Surrogate-model predictions

{"formula": "4H-SiC", "case": "O dopant on a C site paired with Ni at an interstitial site (O_{C}–Niᵢ)", "xc": "ML-hybrid DFT (HSE06)", "remark": "shallow levels aren't counted", "(0/1+) level relative to the valence band maximum [eV]": 2.23}
{"formula": "AlN", "case": "Ga dopant on an Al site paired with a Mn dopant on an Al site (GaAl–MnAl)", "xc": "estimated hybrid DFT (HSE06)", "remark": "shallow levels aren't counted", "(1-/0) level relative to the valence band maximum [eV]": 2.35}
{"formula": "monoclinic HfO₂", "case": "Li dopant on a Hf site paired with N at an interstitial site (Li_{Hf}–Nᵢ)", "xc": "ML-estimated hybrid DFT (HSE06)", "remark": "shallow levels aren't counted", "(2-/1-) level relative to the valence band maximum [eV]": 3}